ML estimates for known or invented materials.

When Sr3Pd4Si4 in Cm is calculated with ML-r2SCAN, the sunlight absorbed by an opaque piece is 44.1 %.

We ran ML-r2SCAN on hexagonal Sr3MnIn3Ge2 in P-62m, no. 189 and found that its sunlight absorbed by an opaque piece is 46.1 %.

When TmMnGe in Pnma is calculated with ML-r2SCAN, the sunlight absorbed by an opaque piece is 51.7 %.

We ran ML-r2SCAN on tetragonal LaSc5Ni4 in P4/mmm, no. 123 and found that its sunlight absorbed by an opaque piece is 39.4 %.

We ran ML-r2SCAN on cubic Nb3Y2C in P4132, no. 213 and found that its sunlight absorbed by an opaque piece is 41.2 %.

When orthorhombic SrRhGa2 in Cmcm, no. 63 is calculated with ML-r2SCAN, the sunlight absorbed by an opaque piece is 38.2 %.

When orthorhombic AuCo6 in Cmcm, no. 63 is calculated with ML-r2SCAN, the sunlight absorbed by an opaque piece is 29.6 %.

When hexagonal Co2Al5 in P63/mmc, no. 194 is calculated with ML-r2SCAN, the sunlight absorbed by an opaque piece is 46.4 %.

When tetragonal CaSbIr5Pd7Au5 in I4/mmm, no. 139 is calculated with ML-r2SCAN, the sunlight absorbed by an opaque piece is 32.2 %.

We ran ML-r2SCAN on Sc4FeGe2S in P-6m2 and found that its sunlight absorbed by an opaque piece is 50.2 %.

We ran ML-r2SCAN on monoclinic GaMoO2 in C2/m, no. 12 and found that its sunlight absorbed by an opaque piece is 55.9 %.

We ran ML-r2SCAN on Y3Mg4Sn4 in Immm and found that its sunlight absorbed by an opaque piece is 48.5 %.

When tetragonal Sr2Co3PdGa4 in P-4m2, no. 115 is calculated with ML-r2SCAN, the sunlight absorbed by an opaque piece is 38.5 %.

We ran ML-r2SCAN+rVV10 on orthorhombic CaLi2GeTe4 in I222, no. 23 and found that its sunlight absorbed by an opaque piece is 71.0 %.

When tetragonal ScMgAg in I4mm, no. 107 is calculated with ML-r2SCAN, the sunlight absorbed by an opaque piece is 39.5 %.

We ran ML-r2SCAN on CdZrAs in P4/nmm and found that its sunlight absorbed by an opaque piece is 52.8 %.

We ran ML-r2SCAN on trigonal ScPdLa2 in P3m1, no. 156 and found that its sunlight absorbed by an opaque piece is 38.5 %.

When orthorhombic Ba2AgCoN2 in Pmmm, no. 47 is calculated with ML-r2SCAN, the sunlight absorbed by an opaque piece is 65.1 %.

We ran ML-r2SCAN on tetragonal LaPt2Ba4 in I4/mmm, no. 139 and found that its sunlight absorbed by an opaque piece is 50.1 %.

When orthorhombic Th3NiSn2Al3 in Cmme, no. 67 is calculated with ML-r2SCAN, the sunlight absorbed by an opaque piece is 42.6 %.

When tetragonal ScFe12Al3 in P4/mmm, no. 123 is calculated with ML-r2SCAN, the sunlight absorbed by an opaque piece is 37.8 %.

When orthorhombic YFe4GePd10Pt4 in Pnnm, no. 58 is calculated with ML-r2SCAN, the sunlight absorbed by an opaque piece is 36.8 %.

When cubic SrSn6Pd4Rh6 in Im-3, no. 204 is calculated with ML-r2SCAN, the sunlight absorbed by an opaque piece is 42.9 %.

When orthorhombic Y3Au5 in Cmcm, no. 63 is calculated with ML-r2SCAN, the sunlight absorbed by an opaque piece is 39.1 %.